Cu3Al2Si3O12 has an ML-estimated elastic constant C11 of 287 gigapascals. cubic Ge0.78Sn0.22 [Fd-3m] has an ML-estimated elastic constant C11 of 104 gigapascals.